Estimates from a network trained on simulations for possibly hypothetical materials (not first-principles results).

[ML-r²SCAN+rVV10] Fm-3m Ag(110) on R-3m B13C2(0001) (remark: this method failed a lab check): work of separation = 2.41 J/m2
[ML-r²SCAN+rVV10] BeO (11-20) (P63mc) covered by YF3 (010) (Pnma) (remark: this method failed a lab check): work of separation = 0.81 J/m2